Surrogate-model predictions

rhombohedral perovskite lanthanum aluminate, (Na<sub>Al</sub> + Li<sub>i</sub>) complex
functional: ML-estimated HSE06
remark: shallow levels aren't counted
(1+/1−) charge transition level below the CBM: 4.5 eV

ordered Hf<sub>0.5</sub>Zr<sub>0.5</sub>O<sub>2</sub> (Pc), (C<sub>Hf</sub> + S<sub>O</sub>) complex, ordered alloy phase
functional: estimated HSE06
complex binding energy for C<sub>Hf</sub><sup>2-</sup> + S<sub>O</sub><sup>0</sup> -> (C<sub>Hf</sub>–S<sub>O</sub>)<sup>2-</sup> (positive = bound): 2.06 eV

HfO2 (Pca21), Mg on Hf's site next to Te on O's site
functional: ML-predicted HSE06
remark: shallow levels aren't counted
(4+/2+) charge transition level below the CBM: 4.54 eV

α-alumina, (Li<sub>Al</sub> + N<sub>O</sub>) complex
functional: ML-HSE06
remark: shallow levels aren't counted
(1−/2−) charge transition level above the VBM: 2.58 eV

wurtzite AlN (P63mc), Fe on Al's site next to Si on Al's site
functional: ML-predicted HSE06
complex binding energy for Fe<sub>Al</sub><sup>1-</sup> + Si<sub>Al</sub><sup>1+</sup> -> (Fe<sub>Al</sub>–Si<sub>Al</sub>)<sup>0</sup> (positive = bound): 0.7 eV

ZrSiO<sub>4</sub> (zirconium silicate) (I4<sub>1</sub>/amd), (C<sub>O</sub> + Ta<sub>Zr</sub>) complex
functional: ML-HSE06
complex binding energy for E<sub>F</sub> = E<sub>v</sub> + E<sub>g</sub>/2 (positive = bound): 0.89 eV

zinc blende gallium phosphide, (Mg<sub>Ga</sub> + Mn<sub>i</sub>) complex
functional: ML-estimated HSE06
complex binding energy for Mg<sub>Ga</sub><sup>1-</sup> + Mn<sub>i</sub><sup>2+</sup> -> (Mg<sub>Ga</sub>–Mn<sub>i</sub>)<sup>1+</sup> (positive = bound): 1.07 eV

c-boron nitride, (Li<sub>i</sub> + Mn<sub>i</sub>) complex
functional: estimated HSE06
complex binding energy for Li<sub>i</sub><sup>1+</sup> + Mn<sub>i</sub><sup>0</sup> -> (Li<sub>i</sub>–Mn<sub>i</sub>)<sup>1+</sup> (positive = bound): 0.97 eV

2H-tungsten disulfide (P6<sub>3</sub>/mmc), (Fe<sub>W</sub> + Sn<sub>W</sub>) complex
functional: ML-HSE06
complex binding energy for E<sub>F</sub> = E<sub>v</sub> + E<sub>g</sub>/2 (positive = bound): -0.07 eV

wurtzite gallium nitride (P6<sub>3</sub>mc), (In<sub>Ga</sub> + Re<sub>Ga</sub>) complex
functional: ML-HSE06
complex binding energy for neutral pair from neutral constituents (positive = bound): 0.09 eV

3C-SiC (F-43m), N on C's site next to S on Si's site
functional: estimated HSE06
complex binding energy for N<sub>C</sub><sup>1+</sup> + S<sub>Si</sub><sup>2+</sup> -> (N<sub>C</sub>–S<sub>Si</sub>)<sup>3+</sup> (positive = bound): -1.69 eV

Si<sub>2</sub>N<sub>2</sub>O (disilicon dinitride oxide) (Cmc2<sub>1</sub>), (Ca<sub>Si</sub> + Re<sub>Si</sub>) complex
functional: ML-HSE06
remark: shallow levels aren't counted
(1+/0) charge transition level above the VBM: 1.46 eV

α-quartz GeO2 (P3121), Cu on Ge's site next to a vacancy of Ge
functional: surrogate HSE06
complex binding energy for Cu<sub>Ge</sub><sup>1-</sup> + Va<sub>Ge</sub><sup>2-</sup> -> (Cu<sub>Ge</sub>–Va<sub>Ge</sub>)<sup>3-</sup> (positive = bound): 1.11 eV

zinc-blende CdTe (F-43m), Ba on Cd's site next to Hf on Cd's site
functional: ML-estimated HSE06
complex binding energy for p-type limit, E<sub>F</sub> = E<sub>v</sub> (positive = bound): 0.08 eV

beta-Ga2O3 (C2/m), Al on Ga's site next to Re on Ga's site
functional: ML-predicted HSE06
complex binding energy for neutral pair from neutral constituents (positive = bound): -0.02 eV

alpha-quartz silica, (Cu<sub>i</sub> + Li<sub>i</sub>) complex
functional: ML-predicted HSE06
remark: shallow levels aren't counted
(0/2−) charge transition level below the CBM: 0.02 eV

2H-MoS2 (P63/mmc), Al on Mo's site next to interstitial N
functional: ML-HSE06
complex binding energy for n-type limit, E<sub>F</sub> = E<sub>c</sub> (positive = bound): 0.5 eV

BeO (beryllium oxide) (P6<sub>3</sub>mc), tantalum hopping between interstitial positions, wurtzite, q=0
functional: estimated r2SCAN
migration barrier: 1.74 eV

rutile titanium dioxide (P4<sub>2</sub>/mnm), (Nb<sub>Ti</sub> + Co<sub>i</sub>) complex
functional: surrogate HSE06
remark: shallow levels aren't counted
(3+/2+) charge transition level above the VBM: 2.19 eV

silicon-I, (Nb<sub>Si</sub> + N<sub>i</sub>) complex
functional: surrogate HSE06
complex binding energy for neutral pair from neutral constituents (positive = bound): 1.54 eV

CaF2 (Fm-3m), Br migration by the interstitial mechanism, fluorite-type, charge -1
functional: surrogate r2SCAN
migration barrier: 0.88 eV

cubic Y2O3 (Ia-3), Ti on Y's site next to a vacancy of Y
functional: ML-estimated HSE06
complex binding energy for n-type limit, E<sub>F</sub> = E<sub>c</sub> (positive = bound): -0.25 eV

zinc-blende GaAs (F-43m), Al on Ga's site next to I on As's site
functional: surrogate HSE06
remark: shallow levels aren't counted
(2+/0) charge transition level above the VBM: 1.2 eV

c-indium oxide, (Ba<sub>In</sub> + Mg<sub>In</sub>) complex
functional: surrogate HSE06
complex binding energy for Fermi level at the host's own trapped hole's level (positive = bound): 1.04 eV